{"formula": "BaScPdAg", "sg": "Fmmm", "xc": "ML-r²SCAN", "plasma frequency [eV]": 3.2}
{"formula": "cubic Y-Rh-Al compound Y5RhAl2", "sg": "P-43m", "xc": "ML-r²SCAN", "plasma frequency [eV]": 1.7}
{"formula": "cubic La-Rh-Cu-Ag compound LaRhCuAg2", "sg": "Fm-3m", "xc": "ML-r²SCAN", "plasma frequency [eV]": 4.6}
{"formula": "tetragonal scandium silicide Sc3Si2", "sg": "P4/mbm", "xc": "ML-r²SCAN", "plasma frequency [eV]": 2.7}
{"formula": "trigonal strontium bismuth titanium oxide SrBi2Ti3O9", "sg": "P-3m1", "xc": "ML-r2SCAN+U", "plasma frequency [eV]": 2.2}
{"formula": "tetragonal Ni-Pd-Cu compound Ni2PdCu8", "sg": "P-4", "xc": "ML-r²SCAN", "plasma frequency [eV]": 5.0}
{"formula": "tetragonal Ca-Pd-Al compound Ca2PdAl12", "sg": "P4/nbm", "xc": "ML-r²SCAN", "plasma frequency [eV]": 4.2}
{"formula": "tetragonal Ca-Zn-Fe-Hg compound Ca4ZnFeHg2", "sg": "P4mm", "xc": "ML-r²SCAN", "plasma frequency [eV]": 4.0}
{"formula": "cubic Rh12La4S3As", "sg": "Im-3m", "xc": "ML-r²SCAN", "plasma frequency [eV]": 2.8}
{"formula": "orthorhombic Zr-Co-Zn compound ZrCoZn2", "sg": "Pmmn", "xc": "ML-r²SCAN", "plasma frequency [eV]": 2.7}
{"formula": "orthorhombic Hf2MgSi4Ag3", "sg": "Pmmm", "xc": "ML-r²SCAN", "plasma frequency [eV]": 3.7}
{"formula": "orthorhombic Ni-Al compound NiAl4", "sg": "Imma", "xc": "ML-r²SCAN", "plasma frequency [eV]": 4.4}
{"formula": "La5AsS5", "sg": "C2/m", "xc": "ML-r2SCAN+rVV10", "plasma frequency [eV]": 3.2}
{"formula": "orthorhombic Y-Mg-Mo compound YMg4Mo", "sg": "Cmmm", "xc": "ML-r²SCAN", "plasma frequency [eV]": 3.8}
{"formula": "BaPdAgAu", "sg": "R3m", "xc": "ML-r²SCAN", "plasma frequency [eV]": 4.6}
{"formula": "Y3Hf4Al2Ni3", "sg": "C2/m", "xc": "ML-r²SCAN", "plasma frequency [eV]": 2.1}